Surrogate-model predictions

Crystal	Theory	Remark	Ideal work of separation [J/m2]
P42/nmc ZrO2(100) on Pnma AlO2H(100)	surrogate r2SCAN+rVV10	-	0.96
NbN(10-12) (P-6m2)/Au(111) (Fm-3m) stack	surrogate r2SCAN+rVV10	-	3.5
SrIn<sub>2</sub>P<sub>2</sub>(0001) (P6<sub>3</sub>/mmc)/ZnSe(111)A (F-43m) stack	surrogate r2SCAN+rVV10	-	1.1
TiSi(001) (Pnma)/Sr<sub>2</sub>NBr(10-14) (R-3m) stack	surrogate r2SCAN+rVV10	this method failed a lab check: work of separation	1
Bi<sub>4</sub>Se<sub>3</sub>(0001) (R-3m)/Sn(110) (I4<sub>1</sub>/amd) stack	surrogate r2SCAN+rVV10	-	0.54
Co(110) (Fm-3m)/HfTe<sub>5</sub>(010) (Cmcm) stack	surrogate r2SCAN+rVV10	-	1.34
I41md NbAs(001) on Cmcm Zr3AlN(021)	surrogate r2SCAN+rVV10	-	4.18
ZrC(100) (Fm-3m)/Ru(10-10) (P6<sub>3</sub>/mmc) stack	surrogate r2SCAN+rVV10	-	3.41
RbTmS<sub>2</sub>(10-14) (R-3m)/BaTiO<sub>3</sub>(11-20) (R3m) stack	surrogate r2SCAN+rVV10	-	0.85
TaC(100) (Fm-3m)/Bi<sub>2</sub>O<sub>2</sub>Te(101) (I4/mmm) stack	surrogate r2SCAN+rVV10	this method failed a lab check: work of separation	0.75
Ag<sub>2</sub>SiS<sub>3</sub>(001) (P2<sub>1</sub>/c)/MgSb<sub>2</sub>O<sub>6</sub>(100) (P4<sub>2</sub>/mnm) stack	surrogate r2SCAN+rVV10	-	0.54
Sr<sub>2</sub>TiO<sub>4</sub>(001) (I4/mmm)/CdCN<sub>2</sub>(01-12) (R-3m) stack	surrogate r2SCAN+rVV10	-	0.57
SrSn<sub>2</sub>As<sub>2</sub>(0001) (R-3m)/K(111) (Im-3m) stack	surrogate r2SCAN+rVV10	-	0.65
TiSi<sub>2</sub>(010) (Fddd)/ThNi<sub>2</sub>(10-10) (P6/mmm) stack	surrogate r2SCAN+rVV10	-	4.74
IrGe<sub>4</sub>(0001) (P3<sub>1</sub>21)/LaMg<sub>3</sub>(111) (Fm-3m) stack	surrogate r2SCAN+rVV10	-	2.83
RuAl(110)–C49-structured ZrSi<sub>2</sub>(001) interface	surrogate r2SCAN+rVV10	this method has passed no lab check, and failed one on pairs that react	3.72
Ru(0001) (P6<sub>3</sub>/mmc)/MnAs(10-10) (P6<sub>3</sub>/mmc) stack	surrogate r2SCAN+rVV10	-	2.82
Pt<sub>2</sub>Si(112) (I4/mmm)/LaSn<sub>3</sub>(100) (Pm-3m) stack	surrogate r2SCAN+rVV10	-	2.46
Os(0001) (P6<sub>3</sub>/mmc)/Ta<sub>2</sub>N(0001) (P-31m) stack	surrogate r2SCAN+rVV10	-	6.38
Ru(10-10) (P6<sub>3</sub>/mmc)/MgSiN<sub>2</sub>(010) (Pna2<sub>1</sub>) stack	surrogate r2SCAN+rVV10	this method failed a lab check: work of separation	2.37
InTe(111) (Fm-3m)/ScN(100) (Fm-3m) stack	surrogate r2SCAN+rVV10	this method failed a lab check: work of separation	0.56
Ru(10-10) (P6<sub>3</sub>/mmc)/BN(0001) (P6<sub>3</sub>/mmc) stack	surrogate r2SCAN+rVV10	this method failed a lab check: work of separation	0.61
Sr(0001) (P6<sub>3</sub>/mmc)/ZrGe(010) (Pnma) stack	surrogate r2SCAN+rVV10	-	1.64
Im-3m V(111) on P63/mmc YSF(0001)	surrogate r2SCAN+rVV10	this method failed a lab check: work of separation	1.79